# Output of a DFT surrogate for possibly hypothetical materials (not calculations)

With ML-r²SCAN with HSE06 band edges, we obtain for Cr on Si's site in Al4SiO8 [C2/m] (remark: further charges may be stable) a transition level above valence band (0/-1) of 2.97 eV.
With ML-r²SCAN+rVV10, we obtain for the (0001) surface of La2Te3 [R-3m] an ionization potential of 6.38 eV.
Calculations on orthorhombic Ta$_2$CaNa$_2$O$_7$ [Cmcm, #63] with ML-DFT-r2SCAN yield an electron effective mass of 0.53 m_e.
With ML-DFT-r2SCAN, we obtain for hexagonal NdSb$_{19}$Br$_6$O$_{34}$ [P$\bar{6}$c2, #188] (remark: 4f levels left out) an estimated band gap of 2.52 eV.
Calculations on the (10-10) surface of Mn7N3 [P63mc] with ML-DFT-r2SCAN yield a surface energy of 1.47 J/m2.
With ML-r²SCAN+rVV10, we obtain for amorphous Ti64Si27Ba9 oxynitride with 40% N (remark: a learned potential made the glass) a density of 3.94 g/cm³.
Calculations on Y5As2Bi [I4/mcm] with ML-DFT-r2SCAN yield a formation energy of -1.13 eV/atom.
With ML-r²SCAN+rVV10, we obtain for Ta (110) [Im$\bar{3}$m] on NbO (100) [Pm$\bar{3}$m], coincidence cell 4 (remark: this method failed a lab check) a work of separation of 4.20 J/m².